Machine-learning estimates, not calculations

Compound & Symmetry & Case & Method & Result \\
\hline
BN & F-43m & Mo on B's site next to a vacancy of N & ML-estimated HSE06 & energy gain upon Mo_B(+2) + v_N(+1) → Mo_B–v_N(+3) 0.92 eV \\
monoclinic ZrO2 & - & Re_Zr-Sc_Zr complex & surrogate HSE06 & binding energy (positive if they attract) (Re_Zr(-2) + Sc_Zr(-1) → Re_Zr–Sc_Zr(-3)) -0.31 eV \\
α-quartz SiO2 & - & O monovacancy adjacent to interstitial F & surrogate HSE06 & fixed-charge binding energy (q = +1) 4.79 eV \\
4H-SiC & - & Pd on Si's site next to a vacancy of C & ML-estimated HSE06 & complex binding energy for total charge -2 2.68 eV \\
wurtzite GaN & - & Zn_Ga substitutional defect as a nearest neighbour of the Cl interstitial & surrogate HSE06 & binding energy of the pair in charge state 0 1.09 eV \\
monoclinic HfO2 & P21/c & La occupying one Hf site paired with N at an interstitial site at nearest-neighbour distance & ML-predicted HSE06 & defect-pair binding energy for La_Hf(-1) + N_i(+3) → La_Hf–N_i(+2) 1.22 eV \\
InGaZnO4 & P2/m & Fe_Ga-Hf_In pair, an ordered alloy & ML-predicted HSE06 & charge-conserving binding energy for Fe_Ga(+1) + Hf_In(+1) → Fe_Ga–Hf_In(+2) -0.11 eV \\
α-BeO & - & silicon atom occupying a beryllium site next to a vacant oxygen site & ML-HSE06 & association energy for Si_Be(0) + v_O(0) → Si_Be–v_O(0) 2.44 eV \\
wurtzite ZnO & - & nearest-neighbour configuration of an extra Cr atom between lattice sites and one O atom in an interstitial position & ML-predicted HSE06 & binding energy, neutral complex from neutral partners 0.6 eV \\
bixbyite In2O3 & Ia-3 & Cl substituting for O adjacent to the N-on-O substitution & estimated HSE06 & binding energy, neutral complex from neutral partners 1.27 eV \\
bixbyite Y2O3 & - & nearest-neighbor pair of an extra, interstitial oxygen atom and lutetium replacing an yttrium atom & ML-predicted HSE06 & fixed-charge binding energy (q = -2) 0.02 eV \\
sinoite (Si2N2O) & - & C on N's site next to Sc on Si's site & ML-predicted HSE06 & pair binding energy (C_N(+1) + Sc_Si(+1) → C_N–Sc_Si(+2)) 1.01 eV \\
rutile GeO2 & P42/mnm & Cl_i interstitial next to an extra, interstitial chromium atom & ML-estimated HSE06 & complex binding energy with E_F at mid-gap -0.01 eV \\
alpha-SnO & - & Ga at a site normally held by Sn and C substituting for O on neighbouring sites & estimated HSE06 & binding energy for all-neutral constituents 0.62 eV \\
C & Fd-3m & nearest-neighbor pair of an extra, interstitial F atom and a Be_C substitution & ML-estimated HSE06 & binding energy (positive if they attract) (Fermi level at the conduction band's bottom) -1.86 eV \\
zinc-blende GaAs & - & Te_As substitution beside a F atom occupying an As site & ML-predicted HSE06 & pair binding energy at total charge -1 1.11 eV \\
β-Ga2O3 & - & one C atom in an interstitial position with N occupying one O site as its nearest neighbour & ML-estimated HSE06 & binding energy of the +1 complex 2.16 eV \\
w-AlN & - & single N interstitial paired with a single C atom replacing N at nearest-neighbour distance & estimated HSE06 & complex binding energy, C_N(+1) + N_i(+3) → C_N–N_i(+4) 3.15 eV \\
tetragonal SrTiO3 & - & Fe occupying one Sr site directly beside the Cl_i defect & estimated HSE06 & energy released by the reaction Fe_Sr(-1) + Cl_i(-1) → Fe_Sr–Cl_i(-2) 0.39 eV \\
diamond cubic Si & Fd-3m & nearest-neighbor pair of substitutional antimony on the silicon sublattice and fluorine at a silicon site & ML-HSE06 & energy lowering upon pairing, F_Si(0) + Sb_Si(+1) → F_Si–Sb_Si(+1) 1.13 eV \\
zinc-blende SiGe & F-43m & hydrogen interstitial next to a sodium interstitial, an ordered alloy & ML-HSE06 & binding energy in the neutral charge state 1.63 eV \\
2H-WSe2 & P63/mmc & 1NN complex of O at an interstitial site with substitutional O on the Se site & ML-predicted HSE06 & Fermi-level-dependent binding energy at mid-gap 0.52 eV \\
rutile SnO2 & - & S on O's site next to a vacancy of Sn & ML-HSE06 & neutral complex dissociation energy 4.19 eV \\
rhombohedral perovskite LaAlO3 & - & first-neighbour pair formed by interstitial H and one Li atom in an interstitial position & ML-HSE06 & binding energy in the neutral charge state 2.59 eV \\
zinc-blende InP & - & scandium at an indium site beside nitrogen replacing a phosphorus atom & surrogate HSE06 & binding energy with pair and constituents neutral 0.2 eV \\
diamond-cubic Ge & Fd-3m & Si at a site normally held by Ge immediately neighbouring In occupying one Ge site & ML-HSE06 & Fermi-level-dependent binding energy at the conduction band's bottom 0 eV \\
rock-salt MgO & - & yttrium in place of one magnesium atom beside lithium replacing a magnesium atom & ML-predicted HSE06 & binding energy in the neutral charge state 6.63 eV \\
HfZrO4 & Pc & Y at a site normally held by Hf next to the N_O substitutional defect, an ordered alloy & surrogate HSE06 & binding energy (Fermi level at the host's own trapped hole's level) 0.26 eV \\
cubic Sc2O3 & Ia-3 & Na substituting for Sc and the Fe_Sc substitutional defect side by side & ML-estimated HSE06 & binding energy of the neutral pair 0.87 eV \\
zinc-blende ZnSe & - & Zr-on-Zn substitution with the Cl-on-Se substitution as its nearest neighbour & ML-predicted HSE06 & Fermi-level-dependent binding energy at the conduction band's bottom 0.43 eV \\
tungstenite (WS2) & P63/mmc & substitutional phosphorus on the sulfur sublattice beside a carbon atom occupying a sulfur site & ML-predicted HSE06 & binding energy of the complex formed via C_S(0) + P_S(0) → C_S–P_S(0) 0.77 eV \\
fluorite CeO2 & - & nearest-neighbor pair of a Fe_i interstitial and Sb on the Ce site & ML-estimated HSE06 & binding energy (positive if they attract) (Sb_Ce(+1) + Fe_i(+1) → Sb_Ce–Fe_i(+2)) 0.36 eV \\